Properties predicted by machine learning (not simulated directly):

With ML-DFT-r2SCAN, we obtain for a-Si0.73Al0.27O1.03N0.56 (remark: a learned potential made the glass) a formation energy E_f of -2.2 eV/atom.

Calculations on a-Si0.98Y0.02O1.1N0.59 with ML-DFT-r2SCAN (remark: a learned potential made the glass) yield a formation energy E_f of -2.2 eV/atom.

Calculations on a-Ge12Si33S55 (at.%) with ML-r²SCAN+D3 (remark: a learned potential made the glass) yield a formation energy E_f of -0.4 eV/atom.

With ML-r²SCAN+D3, we obtain for amorphous Ge25Sb14Se44Te17 (remark: a learned potential made the glass) a formation energy E_f of -0.1 eV/atom.

With ML-DFT-r2SCAN, we obtain for amorphous S78Ta22 oxynitride with 32% N (remark: a learned potential made the glass) a formation energy E_f of -1.7 eV/atom.

Calculations on amorphous Al56Si22La22 oxide with ML-DFT-r2SCAN (remark: a learned potential made the glass) yield a formation energy E_f of -3.2 eV/atom.

With ML-r²SCAN+D3, we obtain for Ga64Si25As11 metallic glass (at.%) (remark: a learned potential made the glass) a formation energy E_f of -0.5 eV/atom.

With ML-r²SCAN+D3, we obtain for a-As34Te66 (at.%) (remark: a learned potential made the glass) a formation energy E_f of 0.1 eV/atom.